Predictions of a model fitted to DFT for materials that may not exist

Compound  Space group  Method  n-type DOS effective mass [m0]
MgGeN<sub>2</sub>  Cmce  ML-r²SCAN  0.264
C<sub>14</sub>H<sub>14</sub>ClN<sub>3</sub>  P-1  ML-r2SCAN+rVV10  6.7
K<sub>6</sub>Mn<sub>2</sub>W<sub>3</sub>F<sub>24</sub>  R3  ML-r2SCAN+U  16.1
Mg<sub>5</sub>ZnSb<sub>4</sub>  Pm  ML-r²SCAN  0.46
BaH<sub>2</sub>P<sub>2</sub>O<sub>7</sub>  C2/c  ML-r²SCAN  0.50
C8H18Cu2I2N2  P21/c  ML-r2SCAN+rVV10  1.14
NaCaWF<sub>8</sub>  I-4  ML-r2SCAN+U  8.0
C<sub>20</sub>H<sub>40</sub>Br<sub>2</sub>CoN<sub>8</sub>O<sub>6</sub>  P-1  ML-r2SCAN+rVV10  14.1
C<sub>36</sub>H<sub>34</sub>Cr<sub>2</sub>NiO<sub>6</sub>  P-1  ML-r2SCAN+rVV10  10.1
C<sub>28</sub>H<sub>30</sub>MnN<sub>4</sub>S<sub>8</sub>  P-1  ML-r2SCAN+rVV10  5.7
CaNdNiTaO<sub>6</sub>  Pc  ML-r2SCAN+U  8.3
Na<sub>3</sub>CoCl<sub>6</sub>  P2<sub>1</sub>/c  ML-r2SCAN+U  11.1
Li6SbSe5Cl  Cc  ML-r²SCAN  0.72
La<sub>2</sub>Ag<sub>2</sub>O<sub>2</sub>SeTe  P4mm  ML-r²SCAN  0.30
InCrMnCl<sub>6</sub>  P312  ML-r2SCAN+U+rVV10  3.7
K2ZnF4  P213  ML-r2SCAN+rVV10  0.56
Sb<sub>2</sub>S<sub>3</sub>  P-3  ML-r²SCAN  1.32
YBiO<sub>2</sub>S  P2<sub>1</sub>/m  ML-r²SCAN  1.54
Mn<sub>2</sub>WO<sub>6</sub>  C2/m  ML-r2SCAN+U+rVV10  2.59
K<sub>3</sub>RbPu<sub>2</sub>F<sub>12</sub>  Cm  ML-r2SCAN+U  20.8
LiBaPS4  P21/m  ML-r2SCAN+rVV10  0.81
RbNa3Cu2As2  Pm  ML-r²SCAN  0.39
Zn<sub>2</sub>MoO<sub>5</sub>  P2<sub>1</sub>/c  ML-r²SCAN  3.8
C<sub>11</sub>H<sub>21</sub>NO<sub>4</sub>  Cm  ML-r2SCAN+rVV10  7.2